Surrogate-model predictions

When cubic CdSe(110) on top of Ba2BiSbO6(10-14) is calculated with ML-r2SCAN+rVV10, the work of separation is 0.58 J/m². We ran ML-r2SCAN+rVV10 on Pa-3 SrN2O6(100) on I-4 Cu2ZnSnS4(001) and found that its work of separation is 0.46 J/m². When TmIn3(111) on top of ZrC(100) is calculated with ML-r2SCAN+rVV10, the work of separation is 1.78 J/m². When In(101) on top of RbSmS2(11-20) is calculated with ML-r2SCAN+rVV10 (remark: this method failed a lab check: work of separation), the work of separation is 0.67 J/m². We ran ML-r2SCAN+rVV10 on Ag(100) on top of Ca(100) and found that its work of separation is 1.65 J/m². We ran ML-r2SCAN+rVV10 on Ru(10-11) on top of ZrIr3(111) and found that its work of separation is 5.7 J/m². When Pm-3m NdHg(111) on C2/m NbAs2(20-1) is calculated with ML-r2SCAN+rVV10, the work of separation is 2.22 J/m². When YGa2(10-11) on top of HfGeTe4(010) is calculated with ML-r2SCAN+rVV10 (remark: this method failed a lab check: work of separation), the work of separation is 0.85 J/m². We ran ML-r2SCAN+rVV10 on P-3m1 Sb2Te(0001) on P63/mmc SrAgP(10-12) (remark: this method failed a lab check: work of separation) and found that its work of separation is 0.72 J/m². We ran ML-r2SCAN+rVV10 on NiAs(10-10) on top of WSi2(001) and found that its work of separation is 1.89 J/m². When Ag(111) on top of Si2N2O(110) (sinoite type) is calculated with ML-r2SCAN+rVV10 (remark: this method failed its lab check), the work of separation is 1.17 J/m². We ran ML-r2SCAN+rVV10 on Pbam Y4C5(110) on I4/mmm In(110) and found that its work of separation is 1.41 J/m². When NbP(001) on top of monoclinic BiVO4(110) is calculated with ML-r2SCAN+rVV10 (remark: this method failed a lab check: work of separation), the work of separation is 2.7 J/m². We ran ML-r2SCAN+rVV10 on CuSbS2(001) on top of ZrGeTe4(010) and found that its work of separation is 0.24 J/m². We ran ML-r2SCAN+rVV10 on PtSn2(111) on top of TiO(20-1) and found that its work of separation is 1.51 J/m². When Ba(110) on top of Ti2N(110) (anti-rutile type) is calculated with ML-r2SCAN+rVV10 (remark: this method has passed no lab check, and failed one on pairs that react), the work of separation is 1.69 J/m². We ran ML-r2SCAN+rVV10 on NbIr3(100) on top of ScGe2(010) and found that its work of separation is 5.72 J/m². We ran ML-r2SCAN+rVV10 on Pr2O2Te(103) on top of AlInAs2(112) [zincblende (110)] and found that its work of separation is 0.79 J/m². When MgRh2O4(110) on top of ZnTe(110) is calculated with ML-r2SCAN+rVV10, the work of separation is 1.52 J/m². We ran ML-r2SCAN+rVV10 on LaPb3(110) on top of Cu(111) and found that its work of separation is 1.9 J/m². We ran ML-r2SCAN+rVV10 on SnO2(100) on top of Lu2WO6(001) and found that its work of separation is 1.33 J/m². When HgIn(01-12) on top of MoSe2(0001) is calculated with ML-r2SCAN+rVV10 (remark: this method failed a lab check: work of separation), the work of separation is 0.48 J/m². We ran ML-r2SCAN+rVV10 on Pm-3m Po(100) on P63/mcm Zr5Si3(10-10) and found that its work of separation is 2.44 J/m². When AlB2-type YSi2(10-11) on top of MoP(10-11) is calculated with ML-r2SCAN+rVV10, the work of separation is 2.56 J/m².